Estimates, from a fitted model

Columns: ML-estimated bulk modulus B [GPa]; ML-estimated volume per atom [Å³/atom]
CoSr2B2O6 [#14], 98 11.69
Sc3Ni, 72 20.4
Cs0.75Rb0.25NO3, 16.7 18.17
SrNiSi2O6, 108 11.69
HfGe12, 82 19.66
Co3Sb2Se2, 100 17.11
Fe0.8Mg1.2SiO4, 143 10.34
YP12Pt4, 167 16.58
Fe3V2S8, 49.7 18.12
LiC3, 59 10.05
Pd0.995Rh0.005As2, 145 17.81
Ba2CsF9Pd2, 42.2 18.45
Ti3Si0.9Ge0.1C2, 183 12.01
GdRu4Ga12, 120 16.58
TiP2O6F2, 26.8 12.99
CrIO4, 66 13.20
Mo3Ni2C0.8N0.2, 323 12.13
P6Se, 20.6 21.8
ScI3, 13.9 38.3
K9Nb4H12N3O16, 30.0 13.70
kieserite-type NiH2SeO5, 54 10.31
AlIO, 28.7 23.3
F0.04Cl1.96O7, 10.9 14.49
YP2, 82 20.0
Al12Se [#166], 73 17.75
Tb3TeO7 [#63], 151 13.31
MgSi2NiO6 [#15], 137 10.06
B3S, 135 10.58
YSeI, 22.9 34.2
GaIr2, 274 14.27
SbVIr2O8, 236 10.83
YHO2, 103 11.12